Output of a DFT surrogate for materials that may not exist

With ML-r2SCAN+rVV10, we obtain for H₄Sn (I4₁/amd) an electron mass parallel to the c-axis of 0.72 m0.
With ML-DFT (r2SCAN), we obtain for ordered Ga₀.₅Al₀.₅Sb (I4̄2d) an electron mass parallel to the c-axis of 0.32 m0.
With ML-DFT (r2SCAN), we obtain for CrO₄Sr (Pnma) an electron mass parallel to the c-axis of 6.2 m0.
Calculations on ordered Ba₁.₅Ca₀.₅PN₃ (P3̄m1) with ML-DFT (r2SCAN) yield an electron mass parallel to the c-axis of 0.69 m0.
Calculations on Zn2GeSiAs4 (I-4) with ML-r2SCAN+rVV10 yield an electron mass parallel to the c-axis of 0.266 m0.
With ML-DFT (r2SCAN), we obtain for K3GdV2O8 (P2/m) an electron mass parallel to the c-axis of 3.6 m0.
Calculations on F₆PdSr (R3̄m) with ML-DFT (r2SCAN) yield an electron mass parallel to the c-axis of 2.23 m0.
Calculations on Cl₂F₂FrIn (P4/mmm) with ML-r2SCAN+rVV10 yield an electron mass parallel to the c-axis of 0.43 m0.
With ML-DFT (r2SCAN), we obtain for Ca₃O₅Ti (P2₁/m) an electron mass parallel to the c-axis of 2.21 m0.
Calculations on BrI₆Nb₃S (P3m1) with ML-r2SCAN+rVV10 yield an electron mass parallel to the c-axis of 0.96 m0.
Calculations on GaNaO₃Ra (C2/c) with ML-DFT (r2SCAN) yield an electron mass parallel to the c-axis of 0.34 m0.
With ML-DFT (r2SCAN), we obtain for Nb₂O₈Pt₃ (Pbam) an electron mass parallel to the c-axis of 0.54 m0.
Calculations on FrPt₂Se₇V (C2) with ML-r2SCAN+rVV10 yield an electron mass parallel to the c-axis of 1.14 m0.
With ML-DFT (r2SCAN), we obtain for Ag₂FeGaS₄ (I4̄) an electron mass parallel to the c-axis of 5.2 m0.
With ML-DFT (r2SCAN), we obtain for Cu₄Re₆S₈Te₃ (R3̄c) an electron mass parallel to the c-axis of 1.42 m0.
With ML-DFT (r2SCAN), we obtain for CdHNaSe (R3̄m) an electron mass parallel to the c-axis of 0.33 m0.
With ML-DFT (r2SCAN), we obtain for GePTe (Pbca) an electron mass parallel to the c-axis of 0.67 m0.
Calculations on BaMgSe₃Sr (Pnma) with ML-r2SCAN+rVV10 yield an electron mass parallel to the c-axis of 0.78 m0.
Calculations on CaCo(AsO4)(OH) (P212121) with ML-DFT (r2SCAN) yield an electron mass parallel to the c-axis of 0.55 m0.
With ML-DFT (r2SCAN), we obtain for MnNaO₄ (Pnma) an electron mass parallel to the c-axis of 5.5 m0.
With ML-DFT (r2SCAN), we obtain for O₂₄P₆PdTi₄ (R3̄) an electron mass parallel to the c-axis of 20.3 m0.
Calculations on RbBe2AsH2 (Cmcm) with ML-DFT (r2SCAN) yield an electron mass parallel to the c-axis of 0.39 m0.
With ML-DFT (r2SCAN), we obtain for S₄SiSr₃ (Pnma) an electron mass parallel to the c-axis of 1.03 m0.
With ML-DFT (r2SCAN), we obtain for ordered Cs₀.₅K₁.₅Zn₂O₃ (P1̄) an electron mass parallel to the c-axis of 0.35 m0.
Calculations on F₈Fr₃Te (I4̄2m) with ML-DFT (r2SCAN) yield an electron mass parallel to the c-axis of 8.4 m0.
Calculations on C₂NaO₆Y (Pmc2₁) with ML-DFT (r2SCAN) yield an electron mass parallel to the c-axis of 2.53 m0.
Calculations on BaCdRa₂S₆Sr₂ (P1̄) with ML-r2SCAN+rVV10 yield an electron mass parallel to the c-axis of 0.48 m0.
Calculations on F₆PtSr (R3̄) with ML-DFT (r2SCAN) yield an electron mass parallel to the c-axis of 4.0 m0.
With ML-r2SCAN+rVV10, we obtain for C₅H₆Br₂V₂O₂ (Pnma) an electron mass parallel to the c-axis of 10.6 m0.
Calculations on AsCs₂F₅O (I4₁/amd) with ML-DFT (r2SCAN) yield an electron mass parallel to the c-axis of 0.74 m0.
With ML-r2SCAN+U, we obtain for F₄GaSn (Pmn2₁) an electron mass parallel to the c-axis of 0.96 m0.
Calculations on Fr₂N₂Si (Immm) with ML-r2SCAN+rVV10 yield an electron mass parallel to the c-axis of 0.30 m0.